Task: estimate the ML-DFT-r2SCAN result for Ba7SrLa2As2S8 (I4mm).
Answer: Tr(κ_L)/3 of the isotopically pure material at 300 K (BTE, r2SCAN functional) 2.32 W m⁻¹ K⁻¹

Q: What does ML-r2SCANh give for FrK2PtO2 (Pnnm) (remark: without LO-TO splitting)?
A: The top zone-centre optical mode is 653 cm⁻¹.

Task: estimate the ML-r2SCAN+rVV10 result for anti-Th3P4-type Bi3Pr4.
Answer: Drude plasma frequency 1.78 eV

Q: What does ML-HSE06 with spin–orbit coupling give for the AlGaN (93.75% Al)/InAlN (31.25% In) interface, (0001) orientation, at the in-plane lattice constant of GaN (remark: this method failed a lab check)?
A: The barrier height for holes going from Al0.9375Ga0.0625N to In0.3125Al0.6875N is -0.50 eV.

Task: estimate the ML-DFT-PBEsol result for Ga3PdNb2 (P63/mmc, no. 194).
Answer: bulk resistivity at room temperature 31.7 micro-ohm cm

Task: estimate the ML-r2SCAN+rVV10 with HSE06 band edges result for the Hf(0001)/1L HfSe2 junction (remark: this method failed a lab check).
Answer: barrier height Φ_Bn 0.22 eV

Q: What does ML-DFT-r2SCAN give for Nb4ScEu3O16 (R-3, no. 148)?
A: The α_V/3 at 300 K is 7.1 ×10⁻⁶ K⁻¹.

Task: estimate the ML model of a dielectric-dependent hybrid with spin–orbit coupling result for NaTaO3/Ca0.5Pb0.5SnO3 on SrTiO3(001) (remark: this method failed a lab check).
Answer: barrier height for holes going from NaTaO3 to Ca0.5Pb0.5SnO3 -1.19 eV

Task: estimate the ML-DFT-HSE06 result for Sr2Ge3PbO9 (Cmc21).
Answer: high-frequency relative permittivity 3.25

Task: estimate the ML-DFT-r2SCAN result for Mo6ScNa9O24 (P-1, no. 2).
Answer: bulk modulus B 38.8 GPa

Task: estimate the ML-DFT-HSE06 result for a-GaGeSeS (atomic ratio Ga:Ge:Se:S = 20:22:44:14) (remark: a learned potential made the glass).
Answer: estimated band gap (tail states excluded) 2.34 eV

Task: estimate the ML-r2SCAN+rVV10 result for P-4m2 Ga2AsP(112) [zincblende (110)] on Pm-3m BaSnO3(110), fit 2 (remark: this method failed a lab check).
Answer: interfacial work of separation 1.37 J/m²